Estimates from a network trained on simulations (not simulated directly):

When the junction between In$_{0.6875}$Ga$_{0.3125}$P and In$_{0.0625}$Al$_{0.625}$Ga$_{0.3125}$As$_{0.4375}$Sb$_{0.5625}$, (110) orientation, at the in-plane lattice constant of InP is calculated with ML-HSE06 + spin-orbit coupling (remark: this method failed a lab check), the valence band offset ΔE$_{v}$ (positive if lower in the second layer) is -0.59 eV.
When the junction between AlAs and In$_{0.625}$Ga$_{0.375}$P, (001) orientation, at the in-plane lattice constant of InP is calculated with ML-HSE06 + spin-orbit coupling (remark: this method failed a lab check), the valence band offset ΔE$_{v}$ (positive if lower in the second layer) is -0.08 eV.
We ran ML-HSE06 + spin-orbit coupling on InAs0.375P0.3125Sb0.3125/In0.1875Ga0.8125As0.75P0.25 on GaAs(001) (remark: this method failed a lab check) and found that its valence band offset ΔE$_{v}$ (positive if lower in the second layer) is 0.76 eV.
When GaAs0.75P0.25/ZnSe on Ge(110) is calculated with ML-HSE06 + spin-orbit coupling (remark: this method failed a lab check), the valence band offset ΔE$_{v}$ (positive if lower in the second layer) is 0.88 eV.
We ran ML-HSE06 + spin-orbit coupling on the junction between GaAs and In$_{0.375}$Al$_{0.625}$As, (001) orientation, at the in-plane lattice constant of InP (remark: this method failed a lab check) and found that its valence band offset ΔE$_{v}$ (positive if lower in the second layer) is 0.47 eV.
We ran ML-HSE06 + spin-orbit coupling on Si0.6875Ge0.3125/Si0.46875Ge0.53125 on Si0.375Ge0.625(001) (remark: this method failed a lab check) and found that its valence band offset ΔE$_{v}$ (positive if lower in the second layer) is -0.11 eV.
We ran ML-HSE06 + spin-orbit coupling on the junction between AlAs$_{0.25}$Sb$_{0.75}$ and InAs, (001) orientation, at the in-plane lattice constant of GaSb (remark: this method failed a lab check) and found that its valence band offset ΔE$_{v}$ (positive if lower in the second layer) is 0.10 eV.
When the junction between In$_{0.5}$Al$_{0.5}$As and In$_{0.8125}$Al$_{0.1875}$As, (001) orientation, at the in-plane lattice constant of InAs is calculated with ML-HSE06 + spin-orbit coupling (remark: this method failed a lab check), the valence band offset ΔE$_{v}$ (positive if lower in the second layer) is -0.05 eV.
We ran ML-HSE06 + spin-orbit coupling on the junction between Ge$_{0.875}$Sn$_{0.125}$ and GaAs$_{0.5625}$P$_{0.4375}$, (001) orientation, at the in-plane lattice constant of AlP (remark: this method failed a lab check) and found that its valence band offset ΔE$_{v}$ (positive if lower in the second layer) is 1.16 eV.
When the junction between Ge and AlAs$_{0.5625}$P$_{0.4375}$, (001) orientation, at the in-plane lattice constant of GaAs is calculated with ML-HSE06 + spin-orbit coupling (remark: this method failed a lab check), the valence band offset ΔE$_{v}$ (positive if lower in the second layer) is 1.38 eV.
We ran ML-HSE06 + spin-orbit coupling on the junction between In$_{0.4375}$Ga$_{0.5625}$As$_{0.75}$Sb$_{0.25}$ and In$_{0.375}$Al$_{0.375}$Ga$_{0.25}$As, (001) orientation, at the in-plane lattice constant of In$_{0.375}$Ga$_{0.625}$As (remark: this method failed a lab check) and found that its valence band offset ΔE$_{v}$ (positive if lower in the second layer) is 0.57 eV.
When the junction between Sn and Si$_{0.3125}$Ge$_{0.6875}$, (001) orientation, at the in-plane lattice constant of Si$_{0.5}$Ge$_{0.5}$ is calculated with ML-HSE06 + spin-orbit coupling (remark: this method failed a lab check), the valence band offset ΔE$_{v}$ (positive if lower in the second layer) is 0.44 eV.
We ran ML-HSE06 + spin-orbit coupling on AlAs/In0.9375Ga0.0625P on GaAs(001) (remark: this method failed a lab check) and found that its valence band offset ΔE$_{v}$ (positive if lower in the second layer) is -0.22 eV.
When the junction between In$_{0.3125}$Ga$_{0.6875}$P and In$_{0.4375}$Ga$_{0.5625}$P, (001) orientation, at the in-plane lattice constant of GaP is calculated with ML-HSE06 + spin-orbit coupling (remark: this method failed a lab check), the valence band offset ΔE$_{v}$ (positive if lower in the second layer) is -0.03 eV.
When InAs/In0.0625Ga0.9375Sb on GaAs(001) is calculated with ML-HSE06 + spin-orbit coupling (remark: this method failed a lab check), the valence band offset ΔE$_{v}$ (positive if lower in the second layer) is -0.81 eV.
We ran ML-HSE06 + spin-orbit coupling on the junction between CdS$_{0.1875}$Se$_{0.8125}$ and MgS$_{0.4375}$Se$_{0.1875}$Te$_{0.375}$, (001) orientation, at the in-plane lattice constant of InAs (remark: this method failed a lab check) and found that its valence band offset ΔE$_{v}$ (positive if lower in the second layer) is 0.00 eV.
We ran ML-HSE06 + spin-orbit coupling on ZnS0.5625Te0.4375/Zn0.125Mg0.875S on InP(001) (remark: this method failed a lab check) and found that its valence band offset ΔE$_{v}$ (positive if lower in the second layer) is 1.73 eV.
We ran ML-HSE06 + spin-orbit coupling on the junction between In$_{0.875}$Ga$_{0.125}$As$_{0.375}$P$_{0.625}$ and AlP$_{0.5625}$Sb$_{0.4375}$, (001) orientation, at the in-plane lattice constant of InP (remark: this method failed a lab check) and found that its valence band offset ΔE$_{v}$ (positive if lower in the second layer) is -0.13 eV.
We ran ML-HSE06 + spin-orbit coupling on CdSe/CdS0.5625Se0.4375 on GaAs(001) (remark: this method failed a lab check) and found that its valence band offset ΔE$_{v}$ (positive if lower in the second layer) is 0.35 eV.
When the junction between Zn$_{0.4375}$Mg$_{0.5625}$S$_{0.3125}$Se$_{0.6875}$ and GaAs$_{0.875}$Sb$_{0.125}$, (110) orientation, at the in-plane lattice constant of In$_{0.3125}$Al$_{0.25}$Ga$_{0.4375}$As is calculated with ML-HSE06 + spin-orbit coupling (remark: this method failed a lab check), the valence band offset ΔE$_{v}$ (positive if lower in the second layer) is -1.81 eV.
We ran ML-HSE06 + spin-orbit coupling on the junction between Al$_{0.4375}$Ga$_{0.5625}$As and ZnSe$_{0.75}$Te$_{0.25}$, (110) orientation, at the in-plane lattice constant of Ge (remark: this method failed a lab check) and found that its valence band offset ΔE$_{v}$ (positive if lower in the second layer) is 0.29 eV.
We ran ML-HSE06 + spin-orbit coupling on the junction between Zn$_{0.9375}$Mg$_{0.0625}$S$_{0.25}$Se$_{0.625}$Te$_{0.125}$ and In$_{0.3125}$Al$_{0.1875}$Ga$_{0.5}$P, (001) orientation, at the in-plane lattice constant of AlAs (remark: this method failed a lab check) and found that its valence band offset ΔE$_{v}$ (positive if lower in the second layer) is -0.29 eV.
When the junction between Hg$_{0.4375}$Cd$_{0.5625}$Te and In$_{0.25}$Ga$_{0.75}$Sb, (001) orientation, at the in-plane lattice constant of CdTe is calculated with ML-HSE06 + spin-orbit coupling (remark: this method failed a lab check), the valence band offset ΔE$_{v}$ (positive if lower in the second layer) is -0.51 eV.
When InP/Zn0.125Mg0.875S0.9375Te0.0625 on GaAs(001) is calculated with ML-HSE06 + spin-orbit coupling (remark: this method failed a lab check), the valence band offset ΔE$_{v}$ (positive if lower in the second layer) is 1.35 eV.
We ran ML-HSE06 + spin-orbit coupling on the junction between Si$_{0.71875}$Ge$_{0.28125}$ and InAs, (001) orientation, at the in-plane lattice constant of GaSb (remark: this method failed a lab check) and found that its valence band offset ΔE$_{v}$ (positive if lower in the second layer) is 0.37 eV.
We ran ML-HSE06 + spin-orbit coupling on the junction between Al$_{0.875}$Ga$_{0.125}$N and In$_{0.0625}$Al$_{0.25}$Ga$_{0.6875}$N, (0001) orientation, at the in-plane lattice constant of Al$_{0.375}$Ga$_{0.625}$N (remark: this method failed a lab check) and found that its valence band offset ΔE$_{v}$ (positive if lower in the second layer) is -0.50 eV.
We ran ML-HSE06 + spin-orbit coupling on Si0.03125Ge0.96875/Si0.3125Ge0.6875 on Si0.84375Ge0.15625(001) (remark: this method failed a lab check) and found that its valence band offset ΔE$_{v}$ (positive if lower in the second layer) is 0.30 eV.
When the junction between In$_{0.25}$Ga$_{0.75}$As$_{0.3125}$Sb$_{0.6875}$ and Hg$_{0.5625}$Cd$_{0.4375}$Se$_{0.9375}$Te$_{0.0625}$, (001) orientation, at the in-plane lattice constant of GaAs is calculated with ML-HSE06 + spin-orbit coupling (remark: this method failed a lab check), the valence band offset ΔE$_{v}$ (positive if lower in the second layer) is 0.89 eV.
We ran ML-HSE06 + spin-orbit coupling on the junction between In$_{0.0625}$Al$_{0.9375}$N and In$_{0.0625}$Al$_{0.625}$Ga$_{0.3125}$N, (0001) orientation, at the in-plane lattice constant of GaN (remark: this method failed a lab check) and found that its valence band offset ΔE$_{v}$ (positive if lower in the second layer) is -0.19 eV.
When the junction between CdSe$_{0.0625}$Te$_{0.9375}$ and Hg$_{0.125}$Cd$_{0.875}$Te, (110) orientation, at the in-plane lattice constant of CdTe is calculated with ML-HSE06 + spin-orbit coupling (remark: this method failed a lab check), the valence band offset ΔE$_{v}$ (positive if lower in the second layer) is -0.09 eV.
We ran ML-HSE06 + spin-orbit coupling on the junction between Ge and In$_{0.875}$Al$_{0.125}$P, (001) orientation, at the in-plane lattice constant of In$_{0.625}$Al$_{0.375}$As (remark: this method failed a lab check) and found that its valence band offset ΔE$_{v}$ (positive if lower in the second layer) is 1.08 eV.
When the junction between ZnTe and In$_{0.125}$Al$_{0.625}$Ga$_{0.25}$As$_{0.625}$Sb$_{0.375}$, (001) orientation, at the in-plane lattice constant of InP is calculated with ML-HSE06 + spin-orbit coupling (remark: this method failed a lab check), the valence band offset ΔE$_{v}$ (positive if lower in the second layer) is -0.01 eV.